Estimated by a model fitted to DFT

[surrogate r2SCAN+rVV10] I41/amd Mo2N(101) on Fd-3m LuRh2(110): work of separation per unit area = 4.7 J/m²
[surrogate r2SCAN+rVV10] pyroxene-type BiGaO3(010) grown on monoclinic Nb2O5(100): work of separation per unit area = 0.4 J/m²
[surrogate r2SCAN+rVV10] orthorhombic BaSiN2(010) grown on B1 NaI(110): work of separation per unit area = 0.4 J/m²
[surrogate r2SCAN+rVV10] I4/m Nb4N5(100) on Im-3m V(100): work of separation per unit area = 4.8 J/m²
[surrogate r2SCAN+rVV10] cubic Cs2PbCl6(111) grown on trigonal MgI2(0001): work of separation per unit area = 0.2 J/m²
[surrogate r2SCAN+rVV10] rhombohedral CaCO3(10-14) grown on HfO2(010) (Pbca): work of separation per unit area = 1.4 J/m²
[surrogate r2SCAN+rVV10] Ca(111) deposited on Si3N4(10−10) (β-silicon nitride structure) (remark: this method failed its lab check): interface separation energy = 1.9 J/m²
[surrogate r2SCAN+rVV10] CsCl-type LiTl(110) grown on α-Al(110): work of separation per unit area = 1.3 J/m²
[surrogate r2SCAN+rVV10] rutile RuO2(110) grown on zinc-blende ZnTe(100) (remark: this method failed a lab check: work of separation): work of separation per unit area = 1 J/m²
[surrogate r2SCAN+rVV10] cubic LaMg2(111) grown on hexagonal MoS2(0001) (remark: this method failed a lab check: work of separation): work of separation per unit area = 1.3 J/m²
[surrogate r2SCAN+rVV10] Pm-3n V3Ge(100) on I4/m Ta4N5(001): work of separation per unit area = 3.4 J/m²
[surrogate r2SCAN+rVV10] P4/mmm FePt(001) on Pm-3m TmAu(100): work of separation per unit area = 3.8 J/m²
[surrogate r2SCAN+rVV10] cubic Ti2C(111) grown on cubic Ca(111): work of separation per unit area = 2.3 J/m²
[surrogate r2SCAN+rVV10] hexagonal WC(10-10) grown on tetragonal Pd4S(001): work of separation per unit area = 3.4 J/m²
[surrogate r2SCAN+rVV10] tetragonal HfH2(101) grown on tetragonal Cu2CdSnS4(001) (remark: this method failed a lab check: work of separation): work of separation per unit area = 1.3 J/m²
[surrogate r2SCAN+rVV10] hexagonal WN(10-10) grown on tetragonal WSi2(101): work of separation per unit area = 1.9 J/m²